{"compound": "Pd", "space_group": "Fm-3m", "system": "dilute Sn solute", "method": "ML-r2SCAN", "ΔH_sol (elemental solute reference) [eV]": -2.04}
{"compound": "PtTe/single-layer h-BN junction", "method": "ML-r2SCAN+rVV10", "unrelaxed work of separation W_sep [J/m2]": 0.26}
{"compound": "trigonal Ca₃La₂Ga₄Ag₃Pd₆", "space_group": "P-3m1", "method": "ML-r2SCAN", "ωp [eV]": 4.07}
{"compound": "pyrochlore Tb₂Hf₂O₇", "method": "ML-r2SCAN", "conduction-band effective mass [mₑ]": 0.61}
{"compound": "ScC3Bi4", "space_group": "P3m1", "method": "ML-r2SCAN", "bulk modulus [GPa]": 38.8}
{"compound": "pyrite-type PtO₂", "method": "ML-r2SCAN", "direction-averaged coefficient of linear thermal expansion (CLTE) at 300 K [10⁻⁶/K]": 4.5}
{"compound": "InₓGa₁₋ₓSb (x = 0.1875)–In₀.₁₈₇₅Al₀.₈₁₂₅P₀.₂₅Sb₀.₇₅ heterointerface, (001) orientation, at the in-plane lattice constant of In₀.₃₇₅Al₀.₆₂₅As", "method": "ML-HSE06 with spin–orbit coupling", "remark": "this method failed a lab check", "valence-band edge of the first layer above that of the second layer [eV]": 0.66}
{"compound": "tungsten carbide (10-11) [P-6m2] on a GeAsSe(001) [Pnna] substrate", "method": "ML-r2SCAN+rVV10 with HSE06 band edges", "remark": "this method failed a lab check", "n-type SBH [eV]": 1.21}